* amorphous Ge0.81Ta0.19O1.853N0.161: ML-r2SCAN meta-GGA (remark: a learned potential made the glass) formation energy -2.15 eV/atom
* La2MgTiO6 (space group P21/c, No. 14), vanadium incorporated on the magnesium sublattice: ML-r2SCAN with HSE06 band edges (remark: further charges may be stable) transition level above valence band (+1/0) 3.62 eV